# ML estimates for materials that may not exist

- SrAu$_2$S$_2$ in I4$_1$/amd, P$_{\mathrm{S}}$ defect, growth conditions giving the lowest defect formation energy: ML-r²SCAN+rVV10 with HSE06 band edges (remark: further charges may be stable) formation energy at the VBM for charge state +1 2.78 eV